These calculated values have been blurred a little, so none is exact

Q: What does approximate hybrid DFT (HSE06) give for N on O's site next to Ti on Hf's site in monoclinic HfO2 [P21/c]?
A: The binding energy E_b for neutral defects (isolated defects minus complex) is -0.05 eV.

Task: estimate the approximate DFT (r2SCAN) result for diffusion of Ta-site Pt via Ta vacancies in rock-salt tantalum carbide (remark: The search reached its limit of time before it had tried every likely hop, so a lower path is likelier than usual; The lowest form has the vacancy as far from the guest as the definition allows, so they may repel, and be kept together only by the definition).
Answer: ΔE_m for 3D migration 3.69 eV

Task: estimate the approximate hybrid DFT (HSE06) result for F_{i}–Al_{Si} in 4H-silicon carbide.
Answer: trap level E_t − E_v (2−/0) 1.71 eV

Task: estimate the approximate hybrid DFT (HSE06) result for Si_{In}–Ga_{In} in c-indium oxide.
Answer: binding energy E_b for neutral defects (isolated defects minus complex) 0.29 eV

Q: What does approximate DFT (r2SCAN) give for Ta migration by the vacancy mechanism in ZrO2 [P21/c] (monoclinic, on Zr's site, paired with a vacancy of Zr, charge -3)?
A: The migration energy (E_m) parallel to [0 0 1] is 3.45 eV.

Task: estimate the approximate hybrid DFT (HSE06) result for Be_{Ga}–Be_{Ga} in β-gallium oxide [C2/m, #12].
Answer: trap level E_t − E_v (−/0) 0.89 eV

Task: estimate the approximate DFT (r2SCAN) result for interstitial Cu (Cu_{i}) diffusion in diamond-cubic carbon (net charge 0, unpaired electrons: 1).
Answer: ΔE_m for 3D migration 0.09 eV

Q: What does approximate DFT (r2SCAN) give for interstitial In (In_{i}) diffusion in rutile tin dioxide (triply positive)?
A: The migration energy (E_m) parallel to [0 0 1] is 0.73 eV.

Q: What does approximate hybrid DFT (HSE06) give for V_{N}–Sc_{Ga} in alpha-gallium nitride?
A: The binding energy E_b for E_F = E_v + E_g/2 (isolated defects minus complex) is 0.34 eV.

Q: What does approximate hybrid DFT (HSE06) give for H_{i}–C_{N} in c-boron nitride?
A: The binding energy E_b for neutral defects (isolated defects minus complex) is 5.28 eV.

Task: estimate the approximate hybrid DFT (HSE06) result for N_{i}–Ge_{Al} in wurtzite aluminum nitride [P63mc, #186].
Answer: trap level E_t − E_v (0/+) 1.88 eV

Task: estimate the approximate hybrid DFT (HSE06) result for C_{i}–Al_{Si} in silicon-I (remark: Al_Si–C_i(+1) can rearrange into a lower defect; Al_Si–C_i can rearrange into a lower defect).
Answer: binding energy E_b for (Al_{Si}–C_{i})^{+} from Al_{Si}^{-} + C_{i}^{+} + h⁺ (isolated defects minus complex) 0.76 eV